Surrogate-model predictions for materials that may not exist:

Pt (Fm-3m), dilute Mn solute / ML-r2SCAN / heat of solution from its element -2.2 eV
amorphous Si<sub>11.6</sub>Ta<sub>11.3</sub>Y<sub>8.3</sub>Al<sub>2</sub>O<sub>66.8</sub> / an ML model of a learned potential / density 5.0 g/cm³
Na2PtH2F8 (C2/m), (112) surface, from the bulk band edges / ML-r2SCAN / ionization energy 8.2 eV
WO<sub>2</sub> (P6<sub>3</sub>/mmc, hexagonal), oxygen on the tungsten site (O<sub>W</sub>), growth conditions most conducive to defect formation / ML-r2SCAN+rVV10 with HSE06 band edges (remark: further charges may be stable) / formation energy with Fermi level in mid gap 4.8 eV
PdIn on top of β-Ga<sub>2</sub>O<sub>3</sub> (-201) / ML-r2SCAN / interface energy 1.2 J/m²
Ag<sub>2</sub>W<sub>2</sub>S<sub>7</sub>(011) slab (P-1, triclinic), from the bulk band edges / ML-HSE06 / ionization energy 5.9 eV
Mn<sub>11</sub>Ag<sub>8</sub>(10-1) slab (P1, triclinic) / ML-r2SCAN / work function 4.0 eV
BeZnSi<sub>2</sub>P<sub>4</sub> (I-4, tetragonal), at 300 kelvin / ML-r2SCAN / isotopically pure lattice thermal conductivity 43 W/(m K)
Ba<sub>4</sub>YPt<sub>2</sub> (Cmcm, orthorhombic) / ML-r2SCAN+rVV10 / plasma frequency 1.8 eV
4H-SiC–a-Hf<sub>0.8</sub>Mg<sub>0.2</sub>O<sub>1.8</sub> interface / ML-r2SCAN with hybrid band edges (remark: a learned potential made the glass; this method failed a lab check) / electron barrier 0.9 eV
MgSiP<sub>2</sub> (I-42d, tetragonal) / ML-r2SCAN+rVV10 / mean lattice thermal conductivity with one isotope of each element at 300 K by the Boltzmann equation in r2SCAN 26 W/(m K)
KTaO3/Ba0.5Pb0.5Hf0.5Ti0.5O3 on KNbO3(001) / an ML model of a dielectric-dependent hybrid+SOC (remark: this method failed a lab check) / hole barrier from the first layer into the second -0.8 eV
Rb5Hf2Fe5Ge3O20 (P-1) / ML-r2SCAN / hole mass 13 m_e
monolayer GaTe on Pb(100) / ML-r2SCAN+rVV10 / unrelaxed work of separation 0.3 J/m²
HfMoC<sub>2</sub>(0001) slab (R-3m, rhombohedral) / ML-r2SCAN / work function 3.4 eV
Ge<sub>2</sub>MoN<sub>4</sub> (R3m, rhombohedral), interstitial nitrogen diffusion, ion charge: 2, path: the easiest / ML-r2SCAN on a learned potential's paths / migration barrier 1.2 eV